Estimates, from a fitted model

# ML-estimated volume per atom [Å³ per atom]; ML-estimated thermal conductivity [W m⁻¹ K⁻¹]; ML-estimated linear expansion coefficient [ppm/°C]; ML-estimated Debye temperature θ_D [kelvins]
K2AsSe2 is 32.1, 0.92, 31, 173
NaSn4.75Ga0.25 is 28.3, 12.2, 20, 174
BaK2SiSe5 is 30.4, 0.63, 25, 179
Sn4SeI6 is 35.8, 0.437, 27, 127
BIF6 (P2_1/c, No. 14) is 15.02, 1.26, 32, 194
Al4Cs3Sb2O8F9 is 15.02, 1.87, 13, 365
C5H6O4ClSI is 13.32, 1.50, 29, 207
Pt3O7 is 10.90, 44.4, 5.1, 390
Rb3La3P4S16 is 26.2, 0.96, 20, 225
Ba4MgB4H6C2O18 is 11.24, 1.45, 19, 378
CoK2As2 is 26.7, 1.65, 28, 202
Bi2As0.2P2.8Se9 is 26.8, 0.92, 16, 168
PtCICl2 is 26.4, 1.48, 26, 127
K2ZrFe2O6 (R-3m, No. 166) is 13.89, 4.04, 11, 457
DyK3S3O12 is 14.88, 1.27, 25, 322
Bi3Cu9H19Br8O19 is 12.77, 1.63, 15, 261
SnNb2O7 is 12.41, 3.19, 3.9, 476
Zn13Li is 15.12, 72, 26, 352
N3H5 (P2_1/c, No. 14) is 8.01, 3.42, 35, 348
MgBa2C2O7 is 13.71, 2.18, 18, 344
CsSPO6 is 16.10, 1.59, 26, 265
W3Zn2Li2O9 is 10.70, 3.90, 11, 413
Sm3O4 is 15.19, 2.94, 11, 364
CoRu2S4 is 15.74, 5.01, 11, 367
Sn2Ga3Nb7Sr6O30 is 13.14, 1.01, 10, 414
Mo7H4SeBr2O2 is 14.73, 4.77, 16, 252
GaAs2I9 (Pbca, No. 61) is 41.3, 0.53, 30, 112
Gd2Te4MoO14 is 14.47, 1.21, 13, 292
Sr2RhF7 is 14.16, 1.46, 20, 326
Sn2P3Pb2BrO15 is 14.79, 1.74, 11, 326
K3Te3As2C2F23 is 16.29, 0.67, 32, 183
C6CaFeK2O6 (P2_1/c, No. 14) is 15.14, 2.40, 15, 370